fcc Pd(111) deposited on rock-salt NiO(100)
functional: ML-r²SCAN+rVV10
remark: this method failed a lab check
work of separation: 1.73 J m-2

Cmcm ScGe(010) on Pmc21 AlInN2(100) [wurtzite (11-20)]
functional: ML-r²SCAN+rVV10
remark: this method failed a lab check
work of separation: 2.30 J m-2

antifluorite Na2O(111) deposited on trigonal MgAl2C2(10-11)
functional: ML-r²SCAN+rVV10
remark: this method failed a lab check
work of separation: 0.98 J m-2

bcc Nb(110) deposited on orthorhombic BaTiO3(010)
functional: ML-r²SCAN+rVV10
remark: this method failed a lab check
work of separation: 2.06 J m-2

hexagonal AuSn(10-11) deposited on cubic GaAs(100)
functional: ML-r²SCAN+rVV10
remark: this method failed a lab check
work of separation: 1.50 J m-2

hexagonal Pd2Si(10-10) deposited on cubic RbCl(100)
functional: ML-r²SCAN+rVV10
remark: this method failed a lab check
work of separation: 0.43 J m-2

orthorhombic SrSnO3(010) deposited on cubic Y2O3(110)
functional: ML-r²SCAN+rVV10
remark: this method failed a lab check
work of separation: 2.41 J m-2

rutile RuO2(101) deposited on hexagonal MoS2(0001), lattice match 2
functional: ML-r²SCAN+rVV10
remark: this method failed a lab check
work of separation: 0.43 J m-2

Fm-3m Th(111) on P42/mnm IrO2(110)
functional: ML-r²SCAN+rVV10
remark: this method failed a lab check
work of separation: 5.75 J m-2

monoclinic Cu2SiSe3(010) deposited on cubic SrTiO3(110)
functional: ML-r²SCAN+rVV10
remark: this method failed a lab check
work of separation: 1.29 J m-2

R-3m Ba3As2O8(0001) on P4mm BaTiO3(100)
functional: ML-r²SCAN+rVV10
remark: this method failed a lab check
work of separation: 0.91 J m-2

Fm-3m Cu(111) on F-43m LiZnP(110)
functional: ML-r²SCAN+rVV10
remark: this method failed a lab check
work of separation: 1.62 J m-2

cubic HfRu(111) deposited on tetragonal YSi2(001)
functional: ML-r²SCAN+rVV10
remark: this method failed a lab check
work of separation: 4.48 J m-2

β-NaN3(11-20) deposited on rhombohedral InSe(0001)
functional: ML-r²SCAN+rVV10
remark: this method failed a lab check
work of separation: 0.21 J m-2

orthorhombic BaAg2(011) deposited on cubic V3Ge(100)
functional: ML-r²SCAN+rVV10
remark: this method failed a lab check
work of separation: 1.81 J m-2

half-Heusler ThNiSn(110) deposited on cubic CdTe(110)
functional: ML-r²SCAN+rVV10
remark: this method failed a lab check
work of separation: 1.61 J m-2